Tl<sub>20</sub>Si<sub>4</sub>Te<sub>19</sub>O<sub>19</sub> [Pn-3] by ML-r²SCAN, quasi-harmonic to first order => average linear CTE at room temperature (r2SCAN) 18.3 ×10⁻⁶ K⁻¹
Co<sub>2</sub>AlSi<sub>2</sub> [P-3m1], (10-10)-oriented surface by ML-r2SCAN => E<sub>vac</sub> − E<sub>F</sub> 4.51 eV